A fitted model's guesses for known or invented materials:

When Li$_{4}$Mg$_{8}$InGaSn$_{4}$ (space group No. 216) is calculated with ML-r2SCAN+rVV10, the magnetization M is 0.00 μB/atom.